Crystal; Symmetry; Case; Method; Remark; Ionisation energy [eV]
triclinic SrCo2(VO4)2; P-1; (1-11)-oriented surface, from the bulk band edges; ML-r²SCAN+U; -; 6.86
monoclinic GdNpO5; C2/c; (10-1)-oriented surface, from the bulk band edges; ML-r²SCAN; -; 6.91
orthorhombic BaEr2Te4; Cmcm; (100)-oriented surface, from the bulk band edges; ML-r²SCAN+rVV10; 4f levels left out; 5.00
orthorhombic Mg2ZrO4; Imma; (001)-oriented surface, from the bulk band edges; ML-r²SCAN; -; 6.65
hexagonal trisodium arsenide (Na3As); P63cm; (11-20)-oriented surface, from the bulk band edges; ML-r²SCAN+rVV10; -; 2.76
orthorhombic SrRh2Se4; Cccm; (011)-oriented surface, from the bulk band edges; ML-r²SCAN+rVV10; -; 5.40
monoclinic Li5GeP3; P21/c; (100)-oriented surface, from the bulk band edges; ML-HSE; -; 4.24
orthorhombic Ag2GeTe2S; Cmc21; (110)-oriented surface, from the bulk band edges; ML-r²SCAN+rVV10; -; 5.20
orthorhombic In3AlP4; Cmce; (111)-oriented surface, from the bulk band edges; ML-HSE; -; 5.52
monoclinic BaGeS2; P21/c; (100)-oriented surface, from the bulk band edges; ML-r²SCAN+rVV10; -; 5.37
tetragonal LiCd2GaSe4; I-42m; (101)-oriented surface, from the bulk band edges; ML-HSE; -; 6.35
trigonal CsYGeI6; P312; (0001)-oriented surface, from the bulk band edges; ML-r²SCAN+rVV10; -; 5.19
trigonal Cd7HgB8N8O8; P3m1; (01-13)-oriented surface, from the bulk band edges; ML-r²SCAN; -; 5.27
rhombohedral CHF3; R3m; (11-20)-oriented surface, from the bulk band edges; ML-r²SCAN; -; 9.12
monoclinic Cs2CdHgSe2S2; P21/c; (101)-oriented surface, from the bulk band edges; ML-HSE; -; 4.55
tetragonal Cd2TeS; I-42d; (102)-oriented surface, from the bulk band edges; ML-HSE; -; 6.09
cubic MnY2Te4; Fd-3m; (111)-oriented surface, from the bulk band edges; ML-r²SCAN; -; 4.85
trigonal Ba2H3I; P-3m1; (10-11)-oriented surface, from the bulk band edges; ML-r²SCAN; -; 4.16
K2GaAlO4; P-3m1; (10-10) surface, from the bulk band edges; ML-r²SCAN; -; 3.83
SrAs2O6; P-1; (10-2) surface, from the bulk band edges; ML-r²SCAN; -; 7.82
tetragonal Ba3Zr2S7; I4/mmm; (001)-oriented surface, from the bulk band edges; ML-r²SCAN; -; 4.47
trigonal Al2Si2O7; P-31m; (10-12)-oriented surface, from the bulk band edges; ML-HSE; -; 9.57
langasite-type La3Zn3SbSi2O14; -; (11-21)-oriented surface, from the bulk band edges; ML-HSE; -; 7.55
tetragonal calcium fluoride hydride (CaHF); P4/nmm; (101)-oriented surface, from the bulk band edges; ML-HSE; -; 5.83
monoclinic Rb2MnP2S6; P21/c; (10-3)-oriented surface, from the bulk band edges; ML-HSE; -; 5.62
monoclinic Cu2CdSiTe3S; Cm; (22-3)-oriented surface, from the bulk band edges; ML-HSE; -; 5.43
triclinic RbTiSeS2; P-1; (011)-oriented surface, from the bulk band edges; ML-HSE; -; 5.05
apatite-type Sr5(AsO4)3F; -; (0001)-oriented surface, from the bulk band edges; ML-r²SCAN; -; 6.19
orthorhombic antimony dioxide (SbO2); Pnma; (112)-oriented surface, from the bulk band edges; ML-r²SCAN; -; 7.16
orthorhombic Cu2RuO2F4; Pccn; (100)-oriented surface, from the bulk band edges; ML-r²SCAN+rVV10; -; 6.42
orthorhombic MnSnO4; Cmmm; (100)-oriented surface, from the bulk band edges; ML-r²SCAN+U; -; 7.77
monoclinic SnGe7S16; Cc; (010)-oriented surface, from the bulk band edges; ML-r²SCAN+rVV10; -; 6.62